Machine-learning estimates, not calculations

## germanium (Ge), substitutional indium next to vanadium in an interstitial position
surrogate HSE06 results
E_bind for In_Ge^{-} + vanadium_i^{+} ⇌ (In_Ge-vanadium_i)^{0} (> 0 is attractive): 0.54 eV

## CuAu-I ordered InGaAs2 in P-4m2, (F_As–Ge_In) defect complex, atomically ordered alloy
ML-predicted HSE06 results
E_bind for Fermi level in the middle of the gap (> 0 is attractive): 0.11 eV

## zinc selenide (ZnSe), interstitial arsenic diffusion, +3 charge state
ML-r2SCAN results
migration barrier: 1.06 eV

## HfZrO4 in Pc, Be on Zr's site next to Mg on Hf's site, an ordered alloy
estimated HSE06 results
remark: shallow levels aren't counted
double acceptor level (-/2-) below E_c: 4.01 eV

## garnet YAG, interstitial arsenic diffusion, +3 charge state
surrogate r2SCAN results
migration barrier: 1.13 eV

## sapphire (alumina), (Ga_Al–N_i) defect complex
ML-HSE06 results
E_bind for Ga_Al^{0} + N_i^{3+} ⇌ (Ga_Al-N_i)^{3+} (> 0 is attractive): 0.31 eV

## orthorhombic disilicon dinitride oxide, interstitial carbon diffusion, neutral
ML-r2SCAN results
migration barrier: 1.98 eV

## monoclinic gallium oxide, (Ge_Ga–Fe_i) defect complex
ML-predicted HSE06 results
remark: shallow levels aren't counted
double donor level (2+/+) above E_v: 3.29 eV

## cubic yttrium oxide, (Cl_O–Hf_Y) defect complex
ML-HSE06 results
E_bind for Fermi level at the conduction band minimum (> 0 is attractive): 0.51 eV

## gallium arsenide (GaAs), (C_As–Cr_i) defect complex
ML-HSE06 results
E_bind for C_As^{-} + Cr_i^{0} ⇌ (C_As-Cr_i)^{-} (> 0 is attractive): 0.2 eV

## TiO2 in I41/amd, Be migration by the vacancy mechanism, anatase, on Ti's site, paired with a vacancy of Ti, charge -6
ML-estimated r2SCAN results
migration barrier: 1.94 eV

## romarchite (tin monoxide), (Hf_Sn–La_Sn) defect complex
surrogate HSE06 results
E_bind for Hf_Sn^{0} + La_Sn^{-} ⇌ (Hf_Sn-La_Sn)^{-} (> 0 is attractive): 0.11 eV

## sphalerite (zinc monosulfide), interstitial potassium adjacent to a boron atom occupying a zinc lattice site
ML-predicted HSE06 results
E_bind for B_Zn^{+} + K_i^{+} ⇌ (B_Zn-K_i)^{2+} (> 0 is attractive): -0.13 eV

## silicon (Si), (Fe_i–O_i) defect complex
estimated HSE06 results
E_bind for Fe_i^{0} + O_i^{0} ⇌ (Fe_i-O_i)^{0} (> 0 is attractive): 0.43 eV

## hexagonal lanthanum oxide in P-3m1, (B_La–F_i) defect complex
ML-HSE06 results
E_bind for B_La^{2-} + F_i^{-} ⇌ (B_La-F_i)^{3-} (> 0 is attractive): 0.37 eV

## monoclinic hafnium oxide, (As_Hf–Va_Hf) defect complex
estimated HSE06 results
E_bind for As_Hf^{+} + Va_Hf^{-} ⇌ (As_Hf-Va_Hf)^{0} (> 0 is attractive): 0.93 eV

## rhombohedral lanthanum aluminate, (Ca_La–Co_i) defect complex
ML-predicted HSE06 results
E_bind for Ca_La^{-} + Co_i^{+} ⇌ (Ca_La-Co_i)^{0} (> 0 is attractive): 0.45 eV

## zinc oxide (ZnO), (Si_Zn–Mn_i) defect complex
ML-predicted HSE06 results
E_bind for Si_Zn^{2+} + Mn_i^{0} ⇌ (Si_Zn-Mn_i)^{2+} (> 0 is attractive): 0.13 eV

## 4H-silicon carbide, (F_C–S_C) defect complex
ML-predicted HSE06 results
E_bind for neutral defects (> 0 is attractive): 1.71 eV

## magnesium oxide (MgO), (Ag_Mg–Se_O) defect complex
ML-HSE06 results
E_bind for Ag_Mg^{0} + Se_O^{0} ⇌ (Ag_Mg-Se_O)^{0} (> 0 is attractive): 0.7 eV

## rutile tin dioxide, interstitial zirconium diffusion, +2 charge state
ML-predicted r2SCAN results
migration barrier: 1.51 eV

## bixbyite scandium oxide, selenium–vacancy pair moving on the oxygen sublattice, +2 charge state
ML-predicted r2SCAN results
migration barrier: 2.14 eV

## aluminum nitride (AlN), (Mn_Al–H_i) defect complex
estimated HSE06 results
E_bind for neutral defects (> 0 is attractive): 3.09 eV

## cadmium telluride (CdTe), interstitial manganese diffusion, neutral
estimated r2SCAN results
migration barrier: 0.37 eV

## α-quartz SiO2 in P3221, Zn on Si's site next to Zr on Si's site
estimated HSE06 results
remark: shallow levels aren't counted
double acceptor level (-/2-) above E_v: 3.1 eV

## h-boron nitride in P63/mmc, (C_N–Ca_B) defect complex
surrogate HSE06 results
E_bind for C_N^{+} + Ca_B^{+} + h⁺ ⇌ (C_N-Ca_B)^{3+} (> 0 is attractive): 2.27 eV

## bixbyite indium oxide in Ia-3, (Si_In–Co_i) defect complex
estimated HSE06 results
remark: shallow levels aren't counted
transition level (4+/3+) above E_v: 0.62 eV

## ordered zinc-blende SiGe, interstitial carbon diffusion, +2 charge state
ML-HSE06 results
migration barrier: 0.89 eV

## ceria (CeO2) in Fm-3m, Al on Ce's site next to Si on O's site
estimated HSE06 results
E_bind for Fermi level in the middle of the gap (> 0 is attractive): 2.87 eV

## InP in F-43m, Pt migration by the interstitial mechanism, zinc-blende, charge 0
ML-estimated r2SCAN results
migration barrier: 0.74 eV

## cubic diamond (carbon), (F_C–In_C) defect complex
surrogate HSE06 results
remark: shallow levels aren't counted
triple acceptor level (2-/3-) above E_v: 5.23 eV

## tetragonal SrTiO3 in I4/mcm, B on Ti's site next to Sn on Sr's site
ML-predicted HSE06 results
E_bind for neutral defects (> 0 is attractive): 2.09 eV